A fitted model's guesses for materials that may not exist (not first-principles results):

With ML-r²SCAN+rVV10, we obtain for the TaB(111)/W(110) interface (remark: this method failed a lab check) a work of separation W_sep of 5.5 J/m^2.

With ML-r²SCAN, we obtain for Mn14NiGe (Pm-3m) a predicted VBM–CBM gap of 0.0 eV.